| Compound | Space group | Method | Remark | Highest phonon wavenumber at q = 0 (without LO–TO splitting) [1/cm] |
|---|---|---|---|---|
| TiPtAl | P6₃/mmc | ML-r2SCAN | without LO-TO splitting | 355 |